Machine-learning estimates, not calculations

compound & theory & remark & work of separation [J m-2] \\
\hline
Fm-3m CoSi2(110) on Fm-3m HgF2(100) & ML-r2SCAN+rVV10 & this method failed a lab check: work of separation & 3 \\
I$\bar{4}$2d ZnSiAs$_2$(100)/P4/nmm SrTiN$_2$(001) junction & ML-r2SCAN+rVV10 & - & 0.4 \\
Pmmn Cu$_3$Al(100)/P6$_3$/mmc AuSn(10$\bar{1}$1) junction & ML-r2SCAN+rVV10 & - & 2.1 \\
Fm-3m Au(111) on Fm-3m Co2MnAl(100) & ML-r2SCAN+rVV10 & - & 3.4 \\
Pnma TiSi(001)/I4/mmm TiGa$_3$(001) junction & ML-r2SCAN+rVV10 & - & 3 \\
R$\bar{3}$ Pd$_{20}$Te$_7$(01$\bar{1}$2)/Pm$\bar{3}$m SrTl(110) junction & ML-r2SCAN+rVV10 & - & 2 \\
P4$_2$/mnm MgF$_2$(110)/F$\bar{4}$3m YNiSb(100) junction & ML-r2SCAN+rVV10 & - & 0.8 \\
P$\bar{6}$m2 NbN(10$\bar{1}$0)/P2$_1$3 PtAl(111) junction & ML-r2SCAN+rVV10 & - & 1.7 \\
P63/mmc Hf2S(10-10) on Fm-3m Al(100) & ML-r2SCAN+rVV10 & - & 2 \\
P6/mmm YCu$_5$(0001)/Fm$\bar{3}$m TbTe(100) junction & ML-r2SCAN+rVV10 & - & 1.6 \\